Estimates, from a fitted model

For each compound: ML-estimated elastic stiffness constant C12 [GPa]; ML-estimated Debye temperature [kelvin]
CrGa2, 60, 330
GaAu3, 120, 141
CaMg(TiO3)2, 112, 667
Pd0.44Rh0.56, 172, 392
Sn2PdBr8, 7.3, 116
Rb4SnPb9, 15.2, 106
Ti0.51Ni1.49, 138, 494
Ti0.84Ta0.16, 94, 300
K2SBr6 (space group Fm-3m), 13.2, 151
Ge0.6Mo0.4 (space group Im-3m), 114, 488
Nb0.18Mo0.82, 158, 427
O7Tb2Zr2, 106, 521
Ni0.72Mn0.28, 131, 439
Ga0.32Al0.48Co6.32Ti0.88, 142, 417
CsYF4, 23.5, 259
GaRh3, 192, 333
hexagonal MoC (space group P-6m2, no. 187), 228, 784
KNdBr4, 12.1, 144
Tm8In3Si, 44.4, 211
cubic ZnIn (space group Pm-3m, no. 221), 43.0, 158
ErClO4, 24.0, 295
NaCdF3, 39.3, 326
Ag0.99Ge0.01, 91, 224
Fe0.61B0.39, 134, 641